Calculated results with some random noise added

approximate DFT (r2SCAN) gives W interstitial migration in Hf1 O4 Zr1 (space group Pc, No. 7) (ordered ferroelectric, +2 charge state) a migration barrier (along [0 0 1]) of 3.14 eV.

approximate DFT (r2SCAN) gives diffusion of the Ni<sub>Ti</sub>-V<sub>Ti</sub> complex in Si2 Ti1 (space group Fddd, No. 70) (C54) a migration barrier (along [1 1 0]) of 3.77 eV.

approximate DFT (r2SCAN) predicts that Zn interstitial migration in C1 Si1 (space group P6<sub>3</sub>mc, No. 186) (4H, neutral) has a migration barrier (within the (0 0 1) plane) of 0.93 eV.

approximate hybrid DFT (HSE06) gives H migration by the interstitial mechanism in LaAlO3 (space group R-3c) (rhombohedral, charge -1) a migration barrier (within the (0 0 1) plane) of 0.52 eV.

approximate hybrid DFT (HSE06) predicts that diffusion of the N<sub>O</sub>-V<sub>O</sub> complex in O3 Sc2 (space group Ia-3, No. 206) (bixbyite, +1 charge state) has a migration barrier (in all three dimensions) of 1.53 eV.

approximate DFT (r2SCAN) predicts that Br interstitial migration in Ga1 Sb1 (space group F-43m, No. 216) (zinc-blende, -1 charge state) (remark: In r2SCAN, at the highest saddle, a mostly filled level lies 0.26 eV above the host's conduction edge, so with that method's gap the defect may not hold this charge there) has a migration barrier (in all three dimensions) of 1.01 eV.

approximate hybrid DFT (HSE06) gives Ca interstitial migration in Be1 O1 (space group P6<sub>3</sub>mc, No. 186) (wurtzite, +2 charge state) (remark: r2SCAN's barrier changed by +0.30 eV from the smaller supercell to the larger, so it may not be converged in the cell's size) a migration barrier (within the (0 0 1) plane) of 2.18 eV.

approximate DFT (r2SCAN) predicts that Ge migration by the interstitial mechanism in La2O3 (space group P-3m1) (hexagonal, charge +4) (remark: The lowest form's or the saddle's largest moves, in the smaller cell and then in HSE06, add up to over 0.8 Å, so HSE06's value is less sure) has a migration barrier (within the (0 0 1) plane) of 1.6 eV.

approximate DFT (r2SCAN) predicts that diffusion of the W<sub>Mo</sub>-V<sub>Mo</sub> complex in Mo (space group Im-3m, No. 229) (bcc) has a migration barrier (in all three dimensions) of 1.33 eV.

approximate DFT (r2SCAN) predicts that P interstitial migration in F3 Y1 (space group Pnma, No. 62) (orthorhombic, +5 charge state) (remark: 1 of the search's elastic bands or relaxations gave no result, which could hide a lower path) has a migration barrier (along [0 1 0]) of 2.55 eV.

approximate DFT (r2SCAN) predicts that diffusion of the F<sub>O</sub>-V<sub>O</sub> complex in Hf1 O2 (space group P2<sub>1</sub>/c, No. 14) (monoclinic, +1 charge state) has a migration barrier (within the (1 0 0) plane) of 3.19 eV.

approximate hybrid DFT (HSE06) predicts that Ti interstitial migration in Si (space group Fd-3m, No. 227) (diamond-cubic, +1 charge state, unpaired electrons: 3) has a migration barrier (in all three dimensions) of 1.9 eV.

approximate DFT (r2SCAN) predicts that Cr interstitial migration in S2 W1 (space group P6<sub>3</sub>/mmc, No. 194) (bulk 2H, +1 charge state, unpaired electrons: 5) has a migration barrier (within the (0 0 1) plane) of 0.85 eV.

approximate DFT (r2SCAN) predicts that B interstitial migration in Li1 O3 Ta1 (space group R3c, No. 161) (rhombohedral, +3 charge state) has a migration barrier (along [1 2 -1]) of 0.53 eV.

approximate DFT (r2SCAN) predicts that C interstitial migration in O3 Sr1 Ti1 (space group I4/mcm, No. 140) (tetragonal, +4 charge state) has a migration barrier (in all three dimensions) of 2.28 eV.

approximate DFT (r2SCAN) gives Au interstitial migration in Cu2 O1 (space group Pn-3m, No. 224) (cuprite, +1 charge state) (remark: The lowest form's or the saddle's largest moves, in the smaller cell and then in HSE06, add up to over 0.8 Å, so HSE06's value is less sure) a migration barrier (in all three dimensions) of 0.17 eV.

approximate DFT (r2SCAN) gives diffusion of the Hf<sub>In</sub>-V<sub>In</sub> complex in In1 P1 (space group F-43m, No. 216) (zinc-blende, -2 charge state) a migration barrier (in all three dimensions) of 1.49 eV.